Estimates, from a fitted model

# ML-estimated formation enthalpy [eV atom⁻¹]; ML-estimated volume per atom [Å³]; ML-estimated nanoindentation hardness [GPa]
HoS₀.₈₉₁Te₀.₀₉₉O₀.₀₀₆ -2.20, 21.1, 5.0
Rb₃P (rubidium phosphide) -0.34, 40.6, 0.62
NaCdBr₃ -1.37, 28.5, 0.379
TbSe₃Rh -1.24, 20.6, 3.65
Cr₃CdMo 0.15, 14.54, 4.45
V4C -0.31, 11.81, 9.7
Mg₂O -1.95, 12.89, 4.07
CsAgS (#62) -0.83, 32.5, 0.72
Mg₃S₂ (#127) -1.25, 19.60, 2.29
NaCa4HoN2Cl6 -2.24, 22.4, 2.52
Zn₃SnBr₁₀ -1.02, 31.6, 0.80
Na2Ca -0.01, 41.0, 0.207
SrFe(GeO₃)₂ -2.21, 12.76, 6.2
Sr₃ZnN₂O -1.36, 18.57, 4.66
(AsH4)2PdCl4 -0.42, 15.24, 0.92
C6Br6 0.10, 21.3, 1.27
Co₁₅Si₄ -0.26, 10.92, 6.8
Cs₂NaLaF₆ -3.59, 19.64, 1.55
NaOs 0.30, 19.13, 3.16
Rh₃Ga (#223) -0.35, 13.87, 3.09
ZrHgN₂ -0.79, 14.68, 7.2
Cu₀.₉₂Mn₀.₀₁Co₂.₀₆S₄ -0.51, 15.19, 4.78
Sr₅Tb₃O₁₂ -3.28, 15.41, 5.7
SrH₁₂WO₁₀ -1.41, 9.67, 1.10